At the ML-r²SCAN+rVV10 shifted to the HSE06 gap level, P₄H₄Cl₈ (P4₂/n, no. 86) shows a refractive index at long wavelengths of 1.87.